# ML estimates for real and hypothetical materials

At the ML-r2SCAN+rVV10 with HSE06 band edges level, orthorhombic K2Se3(100)/monoclinic SrBi2O4(100) shows a valence offset (film less substrate) of 0.39 eV. At the ML-DFT-r2SCAN level, monoclinic Ga7SbSe20 in #8 shows a shear modulus of 11.2 GPa. According to an ML model of the study of adsorption in HSE06+D4 (starting from r2SCAN's structures), the (0001) surface plane of trigonal Cd2Co2C in #164 has an adsorption energy of O by HSE06+D4 of 1.69 eV. At the ML-DFT-r2SCAN level, a dilute Ge solute in Hf in P63/mmc shows a heat of solution from its element of -0.63 eV. At the ML-DFT-r2SCAN level, glassy SiOxNy (O:N = 75:25) (remark: a learned potential made the glass) shows a formation energy of -2.35 eV/atom. According to ML-DFT-r2SCAN, MgZrO2 in R-3m has an estimated band gap of 0.00 eV. According to ML-r2SCAN+rVV10, quasi-harmonic to first order, Ba8TaInAs5S5 in P4/nmm has a mean linear thermal expansion at 300 K by r2SCAN of 13.1 10⁻⁶/K. According to ML-HSE06 with spin–orbit coupling, In0.375Ga0.625As0.8125Sb0.1875/InAs, (001) orientation, at the in-plane lattice constant of In0.875Al0.125As (remark: this method failed a lab check) has a hole barrier from the first layer into the second of 0.25 eV. According to ML-r2SCAN+rVV10 with HSE06 band edges, Pnna GeAsSe(001) on P-3m1 CaMg2As2(0001) has a valence offset (film less substrate) of -1.74 eV. According to ML-DFT-r2SCAN, glassy La0.44Al0.33P0.23O1.73 (remark: a learned potential made the glass) has a static dielectric constant of 13.9. According to ML-r2SCAN+rVV10, Ca3AsSb in P21/c (at 300 K) has an isotopically pure lattice thermal conductivity of 1.42 W/(m K). At the ML-DFT-HSE06 level, orthorhombic Ga9Sc5PrBrO22 in #55 (remark: 4f levels left out) shows an estimated band gap of 4.76 eV.